ML estimates for real and hypothetical materials

| Compound | Space group | Theory | Result |
|---|---|---|---|
| Sc-Mg-Sn compound Sc₃Mg₂Sn | P31m | ML-r2SCAN | free-carrier plasma frequency 2.62 eV |
| La₂Al₃GeO₉ | P1 | ML-HSE06 | clamped-ion dielectric permittivity ε(∞) 3.89 |